Machine-learning estimates, not calculations

With ML-predicted r2SCAN+rVV10, we obtain for a cubic YIr2(110)/orthorhombic Y3TaO7(100) stack (remark: this method failed a lab check: work of separation) an ideal work of separation of 2.38 J m-2. Calculations on a hexagonal tungsten carbide (10-10)/cubic BaMoO3(111) stack with ML-predicted r2SCAN+rVV10 yield an ideal work of separation of 3.77 J m-2. Calculations on a hexagonal SrAg5(11-21)/hexagonal holmium(0001) stack with ML-predicted r2SCAN+rVV10 yield an ideal work of separation of 2.35 J m-2. With ML-predicted r2SCAN+rVV10, we obtain for Pm-3m VRh3(110) on R-3m RbSmO2(10-14) (remark: this method failed a lab check: work of separation) an ideal work of separation of 1.57 J m-2.